Compound	Symmetry	Method	Vibrational free energy at 298 K [meV/atom]
AlAs₈P₇	P2₁/m, monoclinic	ML-r2SCAN meta-GGA	-4
Ce₃NbO₄S₃	Pbam, orthorhombic	ML-r2SCAN meta-GGA	8
GeHg₂Mg₂Sb₈Sn₃	I4̄, tetragonal	ML-r2SCAN+rVV10	-55
MgSm₂Zn₂	Pca2₁, orthorhombic	ML-r2SCAN meta-GGA	-48
Ag₃BiCd₂O₆	C2/m, monoclinic	ML-r2SCAN meta-GGA	1
GaLaTe₂	Pm, monoclinic	ML-r2SCAN+rVV10	-56
Mg₃Pb₃S₁₄TeV₂	P321, trigonal	ML-r2SCAN meta-GGA	-16
GdKO₁₂V₄	C2/c, monoclinic	ML-r2SCAN meta-GGA	39
CsI	Cmcm, orthorhombic	ML-r2SCAN+rVV10	-100
Cs2LaAcO4	P2/m	ML-r2SCAN meta-GGA	-25
Gd3Ga5O12	I-43m	ML-r2SCAN meta-GGA	39
Ca5(AsO4)3F	P-1	ML-r2SCAN meta-GGA	38
C15H13ClO5	P-1	ML-r2SCAN+rVV10	185
CaCo₂O₆Pb	R3, rhombohedral	ML-r2SCAN+U	44
Co₃Hf₂In₂	R3̄m, rhombohedral	ML-r2SCAN meta-GGA	-29
C10H14B2Cl4CoN2O4	P-1	ML-r2SCAN+rVV10	175
Hf₂S₄Sn	Cm, monoclinic	ML-r2SCAN meta-GGA	-18
In₂Si	I4/mcm, tetragonal	ML-r2SCAN meta-GGA	-54
Cu₃Ni₂O₆Sb	Cc, monoclinic	ML-r2SCAN meta-GGA	29
F₁₂NaNi₂	Cc, monoclinic	ML-r2SCAN+rVV10	22
MgTi3Si3Pd2	Pnma	ML-r2SCAN meta-GGA	8
SrTa12Al14Sn3Au	R-3m	ML-r2SCAN meta-GGA	-9
Cu₂S₅Sr₂V	C2/m, monoclinic	ML-r2SCAN meta-GGA	-18
C₄HfTi₃	Cmmm, orthorhombic	ML-r2SCAN meta-GGA	60